Rough figures, taken from calculations and perturbed at random

[approximate HSE06] diamond (C), complex of one C atom in an interstitial position and one As atom in place of a host C atom at nearest-neighbour separation: binding energy of the pair in charge state +1 = 1.39 eV
[approximate HSE06] polar orthorhombic HfO2, nearest-neighbor pair of an O vacancy and substitutional La on the Hf sublattice: binding energy (positive if they attract) (between neutral defects) = 3.93 eV